{"formula": "Au2(O2)F6", "sg": "Cmcm, no. 63", "xc": "ML-r2SCAN+rVV10", "effective hole mass [mₑ]": 2.10}
{"formula": "InGaTeS", "sg": "P3m1, no. 156", "xc": "ML-r2SCAN+rVV10", "effective hole mass [mₑ]": 0.35}